Please note that all values here are machine-learned estimates of the indicated method's results, not actual calculations or measurements. Some random noise has been added.

Modelling the Sb(0001)/Fe2P-type Pd2Si(11-21) junction incorporating B at 1.71 monolayer coverage (remark: this method has passed no lab check, and failed one on pairs that react) with ML-estimated r2SCAN+rVV10, one finds that the relaxed separation energy per unit area is 0.41 J/m2.
For the complex formed when a single O interstitial joins a vacancy whose nearest neighbours include two Te in germanium, we find the ML-estimated HSE06 trapping energy (energy released when the neutral cluster binds one more neutral interstitial) to be about 1.4 eV.
The ML-estimated HSE06 neutral-state binding energy for one Ti atom in an interstitial position immediately neighbouring Pt on the Si sublattice in Si (Fd-3m) is 1.86 eV.
Property: capture energy (drop in energy on adding one neutral interstitial to the neutral cluster); system: the defect in Ge (Fd-3m) made by adding an interstitial Nb atom to a cluster of four Bi substituted next to a vacancy; ML-estimated HSE06 value: 0.8 eV.
ML-estimated r2SCAN puts the work of separation (relaxed separated slabs minus the joined interface, per unit area, with the impurity on its preferred side) for In(101) on rock salt-type NaF(001) with an amount of C equivalent to 1 ML where the two meet (remark: not checked against measurements) at about 0.2 J/m2.
ML-estimated r2SCAN puts the impurity-modified work of separation for Re(0001)/Hf-ended SrHfO3(010) (orthorhombic perovskite structure) with Mn at a coverage of 0.80 ML between film and substrate (remark: not checked against measurements) at 2.5 J/m2.
For the interface between Be(0001) and Ti-ended TiB2(0001) (aluminium diboride structure) containing S at an areal density of 4.7 nm^-2 (remark: not checked against measurements), the interfacial work of separation (both surfaces relaxed, impurity retained by the one that binds it more strongly) expected from ML-estimated r2SCAN is 0.3 J/m².
For an interstitial Hf atom attached to the dopant-decorated vacancy Te3V in Ge, the capture energy (drop in energy on adding one neutral interstitial to the neutral cluster) at the ML-estimated HSE06 level of theory is 2.0 eV.
Our ML-estimated r2SCAN+rVV10 estimate of the relaxed work of adhesion for Ba(110) in contact with N-ended Ti3AlN(001) (antiperovskite structure) across an interface containing Al at 5.9 atoms per nm² (remark: this method has passed no lab check, and failed one on pairs that react) is 1.9 J/m².
